At the ML-r²SCAN+rVV10 level, 2L-NbYTe3 (remark: this method failed a lab check) shows a W_sep of 0.32 J m-2.
At the ML-r²SCAN+rVV10, quasi-harmonic to first order level, Tb5Co2Ni2Sb4 (I4/mcm) shows a direction-averaged linear expansion coefficient αL(300 K) computed with the r2SCAN functional of 12 ppm/°C.
According to ML-r2SCAN meta-GGA, Ti5Ag3 (P63/mcm) has a free-carrier plasma frequency of 2.0 eV.
According to ML-r²SCAN+rVV10, ZnSiAs2(110) [I-42d] with a VH2(111) [Fm-3m] overlayer (remark: this method failed a lab check) has an ideal work of separation of 1.0 J m-2.